Rough figures, taken from calculations and perturbed at random

According to approximate HSE06, a complex of Si replacing a Hf atom and Sr on the Hf site in monoclinic HfO2 (space group P21/c) (remark: the host may rearrange around Si_Hf–Sr_Hf(0); the host may rearrange around Sr_Hf(0)) has a neutral binding energy of 2.18 eV.
According to approximate HSE06, the Hf_Al substitutional defect and the C_Al substitutional defect side by side in α-Al2O3 (remark: C_Al–Hf_Al(-2) has rearranged away from the named sites; C_Al–Hf_Al(-3) has rearranged away from the named sites; the host may rearrange around C_Al–Hf_Al(-3)) has a transition level above valence band (-2/-3) of 5.77 eV.
According to approximate HSE06, a nearest-neighbor pair of interstitial fluorine and a calcium atom occupying a gallium site in wurtzite GaN (remark: Ca_Ga–F_i can rearrange into a lower defect; F_i can rearrange into a lower defect) has a binding energy associated with Ca_Ga(-1) + F_i(-1) → Ca_Ga–F_i(-2) of -0.01 eV.
At the approximate HSE06 level, a complex of C on the O sublattice and F at a site normally held by O at nearest-neighbour separation in beta-Ga2O3 (space group C2/m) shows a binding energy (positive if they attract) (Fermi level at mid-gap) of -0.95 eV.
At the approximate HSE06 level, Sr replacing a Hf atom in Hf0.5Zr0.5O2 in hafnia's polar orthorhombic form, with Hf and Zr in alternate (001) planes (remark: the host may rearrange around Sr_Hf(+1)) shows a transition level above valence band (+1/0) of 0.45 eV.
According to approximate HSE06, carbon at an oxygen site next to magnesium in place of one zirconium atom in monoclinic ZrO2 has a binding energy (positive if they attract) (Fermi level at the conduction band's bottom) of -1.33 eV.
According to approximate HSE06, Si at a site normally held by Zn and the Na_Zn substitutional defect on neighbouring sites in wurtzite ZnO (remark: a level of Na_Zn may be missing) has an equilibrium binding energy at the conduction band's bottom of 1.05 eV.
According to approximate HSE06, a single Be atom replacing Al in the first coordination shell of the Al monovacancy in wurtzite AlN (remark: Be_Al–v_Al can rearrange into a lower defect) has a -1/-2 ionization level above the VBM of 1.8 eV.
According to approximate HSE06, Sn on Si's site next to a vacancy of Si in α-quartz SiO2 (remark: Sn_Si–v_Si(-1) can rearrange into a lower defect; Sn_Si–v_Si can rearrange into a lower defect) has a pair binding energy for a Fermi level at mid-gap of 2.68 eV.
At the approximate HSE06 level, one Nb atom in place of a host Ti atom in the first coordination shell of the H interstitial in anatase TiO2 (space group I41/amd) shows a neutral binding energy of 0.01 eV.
At the approximate HSE06 level, Bi migration by the vacancy mechanism in SiC (space group F-43m) (3C, on Si's site, paired with a vacancy of Si, charge -1, unpaired electrons: 2) (remark: The final single points moved r2SCAN's barrier by +0.19 eV, so it depends on the k-points, or on which electronic state a run finds; At the lowest form or the saddle a carrier is only weakly bound, and spreads over much of the supercell; In HSE06 the form with 0 unpaired electrons is 0.09 eV lower, and its own barrier is 4.93 eV) shows a rate-limiting migration barrier (in all three dimensions) of 4.32 eV.
According to approximate HSE06, the Al_Si-In_Si complex in diamond cubic Si (space group Fd-3m) has a binding energy (positive if they attract) (between neutral defects) of 1.19 eV.